Estimated by a model fitted to DFT

Formula, Functional, Remark, Work of separation [J/m²]
fcc Au(110) on top of rhombohedral RbNdO2(10-14), ML-predicted r2SCAN+rVV10, this method failed a lab check: work of separation, 0.96
Au(111) on Sn-ended SrSnO3(010) (orthorhombic perovskite structure), ML-predicted r2SCAN+rVV10, this method failed a lab check: a work of adhesion's change between two substrates, 1.03